Crystal & Symmetry & Functional & Remark & Maximum zone-center phonon frequency (no LO-TO splitting) [cm^-1] \\
\hline
intermetallic La$_{5}$Mg$_{24}$ & I$\bar{4}$3m & ML-r2SCAN meta-GGA & without LO-TO splitting & 280 \\
Mn$_{3}$Mo$_{2}$P$_{3}$O$_{12}$ & Ia$\bar{3}$d & ML-r2SCAN+U & without LO-TO splitting & 1069 \\
Ba$_{2}$P$_{2}$TeO$_{9}$ & P$\bar{1}$ & ML-r2SCAN meta-GGA & without LO-TO splitting & 1164 \\
lanthanum yttrium oxide La$_{4}$Y$_{2}$O$_{9}$ & P2$_{1}$/c & ML-HSE06 hybrid DFT & without LO-TO splitting & 632 \\